Properties predicted by machine learning for known or invented materials (not simulated directly):

[ML-r2SCAN] LaGdGaGe2 (I-4m2): imaginary part of the interband dielectric function at 1 eV = 24.9
[ML-r2SCAN] Ta18MnCo7Ni8 (I4/mmm): ħω_p (intraband, unscreened) = 2.63 eV